At the ML-r2SCAN meta-GGA level, BeO (F-43m) shows an ω_LO,max at Γ of 1076 cm^-1. According to ML-r2SCAN meta-GGA, GdCr42Si36 (P3) has a universal anisotropy index A^U of 0.066. According to ML-r²SCAN+U, Fe2Mn3Mg3Sb2O16 (P2/c, monoclinic) (temperature: 300 K) has a heat-capacity-weighted relative anharmonic linewidth (% of phonon frequency) of 1.78. According to ML-r2SCAN meta-GGA, SnYAuS3 (P42/nmc, tetragonal) has an elastic modulus c66 of 39.2 GPa. At the ML-r2SCAN meta-GGA level, Ta9B16N25 (P3, trigonal) shows an elastic modulus c13 of 78 GPa. At the ML-r²SCAN+rVV10 level, CoSrSb2 (P21/m, monoclinic) shows a bulk resistivity × electron mean free path of 33.8 ×10⁻¹⁶ Ω m². According to ML-r2SCAN meta-GGA, Zr7PdTe14 (P3, trigonal) has a volume of 30.9 Å³ per atom. At the ML-r2SCAN meta-GGA level, ZrY2Sb (Cmcm, orthorhombic) shows an elastic modulus c11 of 120 GPa. According to ML-r²SCAN+rVV10 and r²SCAN, BeNa2Br2Cl2 (Pnma, orthorhombic) has an electron polaron effective mass of 0.65 m₀. According to ML-r²SCAN+rVV10, GaAc4O9H3 (P-1, triclinic) has an elastic modulus c33 of 149 GPa. According to ML-r²SCAN+rVV10, GdTeI (Pmmn, orthorhombic) has a vibrational Helmholtz energy A_vib at 1000 K of -562 meV per atom. According to ML-r2SCAN meta-GGA, ordered Mg0.25Cd0.25Zn0.5S (Pc, monoclinic) has a vibrational Helmholtz energy A_vib at 600 K of -131 meV per atom.